Properties predicted by machine learning for possibly hypothetical materials (not simulated directly)

ML-r²SCAN run on Mg3Sn4Ge2 in P-62m finished: C33 = 71 GPa